Surrogate-model predictions

1. monoclinic HfO2, beryllium-for-hafnium substitution complexed with a strontium-for-hafnium substitution: ML-estimated hybrid DFT (HSE06) binding energy ((Be_Hf-Sr_Hf)^+ from Be_Hf^+ + Sr_Hf^0, positive if bound) 1.95 eV
2. alpha-Al2O3 (R-3c), Fe on Al's site next to interstitial H: ML-estimated hybrid DFT (HSE06) (remark: shallow levels aren't counted) (2+/+) CTL above the VBM 0.7 eV
3. SiC (F-43m), Cl migration by the vacancy mechanism, 3C, on Si's site, paired with a vacancy of Si, charge +1: ML-predicted DFT (r2SCAN) migration barrier 5.42 eV